ML estimates for materials that may not exist (not simulated directly):

formula, space group, case, method, ionization energy [eV]
KBa4Sb3O, #140, "(101) facet, from the bulk band edges", ML-r2SCAN+rVV10, 2.85
Rb3Bi3NpS8, R-3m, "(01-18) surface, from the bulk band edges", ML-r2SCAN, 4.66
Ca3Mn3AlZnAs5, #4, "(012) facet, from the bulk band edges", ML-r2SCAN, 3.99
ScAlTeO6, #149, "(0001) facet, from the bulk band edges", ML-r2SCAN+U, 8.70
RaMn2F6, #217, "(100) facet, from the bulk band edges", ML-HSE06, 6.07
SrGa2B2O7, #63, "(110) facet, from the bulk band edges", ML-HSE06, 7.86
Rb2KReO4, #82, "(101) facet, from the bulk band edges", ML-r2SCAN, 2.32
LaY3As4O16, #11, "(101) facet, from the bulk band edges", ML-r2SCAN, 7.61
NiPO3, P-1, "(001) surface, from the bulk band edges", ML-HSE06, 7.81
K3AsO4, #62, "(100) facet, from the bulk band edges", ML-r2SCAN, 5.09
Tl3VS4, #217, "(100) facet, from the bulk band edges", ML-HSE06, 6.64
AlC3N5, #59, "(110) facet, from the bulk band edges", ML-r2SCAN, 6.89
InRuO4, #88, "(001) facet, from the bulk band edges", ML-HSE06, 7.54
Sr6Te3SeO2, #12, "(010) facet, from the bulk band edges", ML-HSE06, 4.28
SrNaF4, #2, "(11-1) facet, from the bulk band edges", ML-r2SCAN, 8.25
Sr3W2O9, R-3c, "(10-11) surface, from the bulk band edges", ML-r2SCAN, 6.99
V3O6(SbO4), #115, "(001) facet, from the bulk band edges", ML-HSE06, 8.64
HSb(SO4)2, #12, "(100) facet, from the bulk band edges", ML-r2SCAN+U, 8.59
WSeS, #164, "(0001) facet, from the bulk band edges", ML-r2SCAN+rVV10, 5.23
Ba3AsN, P63/mmc, "(10-11) surface, from the bulk band edges", ML-r2SCAN+rVV10, 2.24
CdBeO2, #122, "(102) facet, from the bulk band edges", ML-HSE06, 6.89
LuInO3, #74, "(101) facet, from the bulk band edges", ML-r2SCAN, 6.02
Mg2GeS3, #164, "(01-11) facet, from the bulk band edges", ML-HSE06, 4.73
Zn2GaMoO5, R3m, "(0001) surface, from the bulk band edges", ML-r2SCAN+U, 4.77